* Cu4Pt2In5 (space group #10): ML-r2SCAN resistivity times mean free path along worst axis 17.9 ×10⁻¹⁶ Ω m²